Estimated by a model fitted to DFT

* olivine-type Ca2GeO4(100) covered by rhombohedral CdCN2(01-12): ML-predicted r2SCAN+rVV10 work of separation 0.87 J/m²
* cubic CuBr(111)A covered by tetragonal WSi2(110): ML-predicted r2SCAN+rVV10 (remark: this method failed a lab check: work of separation) work of separation 1.43 J/m²
* orthorhombic CaCl2(100) covered by hexagonal Ti2InN(0001): ML-predicted r2SCAN+rVV10 (remark: this method failed a lab check: work of separation) work of separation 1.14 J/m²
* orthorhombic NdGaO3(100) covered by cubic CoGa(110): ML-predicted r2SCAN+rVV10 (remark: this method failed a lab check: work of separation) work of separation 1.38 J/m²
* tetragonal WSi2(101) covered by CsCl-type TbZn(110): ML-predicted r2SCAN+rVV10 work of separation 3.12 J/m²
* V(110)/Hf-terminated HfB2(0001) stack: ML-predicted r2SCAN+rVV10 (remark: this method has passed no lab check, and failed one on pairs that react) work of separation 4.74 J/m²
* orthorhombic CaSO4(010) covered by tetragonal Ba2HfS4(001): ML-predicted r2SCAN+rVV10 work of separation 0.63 J/m²
* Pd(111)/TaC(001) stack: ML-predicted r2SCAN+rVV10 (remark: this method has passed no lab check, and failed one on pairs that react) work of separation 3.34 J/m²
* δ-NbN(100) covered by Mn5Si3-type Y5Si3(10-10): ML-predicted r2SCAN+rVV10 work of separation 2.15 J/m²
* hexagonal Ru7B3(0001) covered by hexagonal Zr(0001): ML-predicted r2SCAN+rVV10 work of separation 5.35 J/m²
* tetragonal Ti3Ge(101) covered by fcc Cu(111): ML-predicted r2SCAN+rVV10 work of separation 3.17 J/m²
* Ni(001)/NaCl(001) stack: ML-predicted r2SCAN+rVV10 (remark: this method failed a lab check: a work of adhesion's change between two substrates) work of separation 0.56 J/m²
* Sn(100)/Bi2O3(010) stack: ML-predicted r2SCAN+rVV10 (remark: this method failed a lab check: a work of adhesion's change between two substrates) work of separation 0.57 J/m²
* hexagonal WB2(0001) covered by bcc Cr(100): ML-predicted r2SCAN+rVV10 work of separation 4.48 J/m²
* tetragonal TaO2(100) covered by hexagonal LaZn5(11-21): ML-predicted r2SCAN+rVV10 work of separation 1.14 J/m²
* cubic LaSn3(110) covered by tetragonal Ta3B2(100): ML-predicted r2SCAN+rVV10 work of separation 2.57 J/m²